Surrogate-model predictions

## monoclinic HfO2, single Se atom replacing O adjacent to a vacancy on the Hf sublattice
estimated HSE06 results
stabilization energy of the pair in Se_O(0) + v_Hf(-2) → Se_O–v_Hf(-2): 4.68 eV

## 4H-SiC, complex of Pd on the C sublattice and the Te_Si substitutional defect at nearest-neighbour separation
ML-predicted HSE06 results
binding energy, neutral complex from neutral partners: 2.9 eV